Estimates for ideal, clean interfaces

At the ML-predicted r2SCAN+rVV10 level, fcc Cu(100)/tetragonal NbRu(101) shows a separation work of 4.01 J m-2.
At the ML-predicted r2SCAN+rVV10 level, α-GaF₃(101̄4)/chalcopyrite CuInTe₂(110) shows a separation work of 0.6 J m-2.
According to ML-predicted r2SCAN+rVV10, P4/mmm TiAl(110) on Fd-3m LaRu2(100) has a separation work of 3.61 J m-2.
At the ML-predicted r2SCAN+rVV10 level, rhombohedral KErTe₂(101̄1)/trigonal Mg₃Sb₂(101̄1) shows a separation work of 0.58 J m-2.